Rough figures, taken from calculations and perturbed at random

[approximate hybrid DFT (HSE06)] 2H-MoS2 (space group P63/mmc), Nb–N defect pair (Nb_Mo–N_S): ε(-1/0) − Ev = 0 eV
[approximate hybrid DFT (HSE06)] monoclinic HfO2, Sc–La defect pair (Sc_Hf–La_Hf) (remark: the host may rearrange around La_Hf–Sc_Hf(0)): ε(-2/0) − Ev = 1.42 eV
[approximate hybrid DFT (HSE06)] CaF2 (space group Fm-3m), La on Ca's site next to Na on Ca's site: ε(-1/0) − Ev = 9.37 eV
[approximate hybrid DFT (HSE06)] diamond-cubic Ge (space group Fd-3m), vacancy–P defect pair (V_Ge–P_Ge): ε(-2/-1) − Ev = 0.11 eV
[approximate hybrid DFT (HSE06)] monoclinic ZrHfO4 (space group Pc), C–Al defect pair (C_O–Al_Zr), atomically ordered alloy: ε(0/+3) − Ev = 3.29 eV
[approximate hybrid DFT (HSE06)] θ-Al2O3 (space group C2/m), vacancy of Al next to interstitial H (remark: v_Al–H_i(-4) may not be converged): ε(-4/-2) − Ev = 6.78 eV
[approximate hybrid DFT (HSE06)] 4H-SiC (space group P63mc), Si on C's site: ε(0/+1) − Ev = 0.41 eV
[approximate hybrid DFT (HSE06)] cubic MgO (space group Fm-3m), vacancy–B defect pair (V_Mg–B_Mg): ε(0/+1) − Ev = 0.26 eV
[approximate hybrid DFT (HSE06)] wurtzite AlN (space group P63mc), Ge–Ga defect pair (Ge_Al–Ga_Al): ε(-1/+1) − Ev = 5 eV
[approximate hybrid DFT (HSE06)] β-Si3N4, P substituting for Si (P_Si) (remark: some electrons of P_Si(-3) may be the host's own): ε(-3/-1) − Ev = 5.06 eV
[approximate hybrid DFT (HSE06)] beta-Ga2O3 (space group C2/m), Li–Fe defect pair (Li_i–Fe_Ga): ε(+1/+2) − Ev = 0.76 eV
[approximate hybrid DFT (HSE06)] diamond cubic Si (space group Fd-3m), Au on Si's site next to Ga on Si's site: ε(0/+1) − Ev = 0.38 eV
[approximate hybrid DFT (HSE06)] wurtzite GaN, Fe–Ca defect pair (Fe_Ga–Ca_Ga): ε(-1/0) − Ev = 0.38 eV
[approximate hybrid DFT (HSE06)] zinc-blende InP (space group F-43m), vacancy–C defect pair (V_In–C_P) (remark: C_P–v_In(+1) can rearrange into a lower defect; C_P–v_In(0) can rearrange into a lower defect; C_P–v_In can rearrange into a lower defect): ε(0/+1) − Ev = 0.47 eV